Estimates, from a fitted model

Columns: ML-estimated volume per atom [Å³]; ML-estimated incompressibility [GPa]; ML-estimated Young's modulus [GPa]
H4Mo2O10Se 11.62 32.1 42.0
VH7C4S2O2 11.62 13.1 19.4
VH12C2I3N2 13.56 13.5 18.4
Li2PdN4O12 11.87 21.7 31.2
Mn0.95Ge0.05S2 19.15 62 85
Li5AgNiGe2O8 (C2/c) 10.83 90 100
lutetium copper boride Lu2Cu14B (P4_2/mnm) 13.10 130 135
terbium titanium oxide Tb2Ti2O9 12.23 169 181
barium magnesium platinum oxide Ba3MgPtO6 15.36 113 135
Ba2Mg2Sb2O 27.1 45.0 72
potassium cobalt bismuth oxide KCo2BiO5 13.03 92 114
Ag2Pt3 15.58 204 175
CoAsH6NO5 (Pmn2_1) 9.38 35.2 43.5
Si2FeH12S2O12F6 10.16 27.8 41.0
barium dysprosium vanadium oxide Ba2DyVO6 (Fm-3m) 15.01 124 178
calcium phosphide CaP3 20.1 53 78